compound  symmetry  system  theory  remark  result
Sc2MoRh3  Pmma  (100)-oriented surface  ML-DFT (r2SCAN)  -  WF 4.05 eV
C18H28Pd2Ge2  P-1  -  ML-r²SCAN+rVV10  -  hole effective mass mh* 6.2 m_0
Ag2CdSiTe2S2  C2  Ag hopping between interstitial positions, ion charge: 1, path: the easiest  ML-r²SCAN on a learned potential's paths  -  barrier height for migration 0.13 eV
Pd(001)–Ta-terminated TaN(10−12) (tungsten carbide structure) interface  -  -  ML-r²SCAN+rVV10  this method failed a lab check  work of separation (WoS) 4.99 J/m²
ScAu on diamond(110)  -  -  ML-r²SCAN with HSE06 band edges  this method failed a lab check  Schottky barrier height for electrons 4.38 eV
Cs9Ga6Bi6SbAs2  Pm  (001) surface  ML-r²SCAN+rVV10  -  specific surface energy 0.25 J/m²
Ru3Fe on amorphous ZrO2  -  -  ML-DFT (r2SCAN)  a learned potential made the glass  unrelaxed work of separation 2.10 J/m²
CaHfN2  P4/nmm  neutral N vacancy defect (VN), N-rich  ML-DFT (PBEsol)  -  defect formation enthalpy ΔHf 3.68 eV